Machine-learning estimates, not calculations

K on Hf's site next to interstitial N in monoclinic HfO2 (P21/c) was studied in surrogate DFT-HSE06 (remark: shallow levels aren't counted), where its transition level above valence band (-4/-6) equals 4.22 eV. P on Zr's site next to Sr on Zr's site in monoclinic ZrO2 (P21/c) was studied in surrogate DFT-HSE06 (remark: shallow levels aren't counted), where its transition level above valence band (-1/-3) equals 4.57 eV.